Output of a DFT surrogate for possibly hypothetical materials (not simulated directly).

formula & method & remark & work of separation [J/m²] \\
\hline
cubic LaP(100) on top of cubic LaTe(100) & ML-r²SCAN+rVV10 & this method failed a lab check & 1.04 \\
chalcopyrite MgGeAs$_{2}$(100) on top of orthorhombic PtO$_{2}$(110) & ML-r²SCAN+rVV10 & this method failed a lab check & 2.89 \\
hexagonal Ti$_{2}$GaC(0001) on top of SiC(110) [F-43m] & ML-r²SCAN+rVV10 & this method failed a lab check & 4.90 \\
rutile RuO$_{2}$(110) on top of cubic NdB$_{6}$(111) & ML-r²SCAN+rVV10 & this method failed a lab check & 2.45 \\